YF3 (010)/Sr3Sn2O7 (100) by ML-r²SCAN+rVV10 (remark: this method failed a lab check) => work of separation W_sep 0.72 J/m²
Dy (10-10)/TiO2 (110) [P4_2/mnm] by ML-r²SCAN+rVV10 (remark: this method failed a lab check) => work of separation W_sep 3.34 J/m²
TiB2 (10-11)/Ta2Si (112) by ML-r²SCAN+rVV10 (remark: this method failed a lab check) => work of separation W_sep 4.10 J/m²
SrZrN2 (10-14)/cubic GeTe (100) by ML-r²SCAN+rVV10 (remark: this method failed a lab check) => work of separation W_sep 0.94 J/m²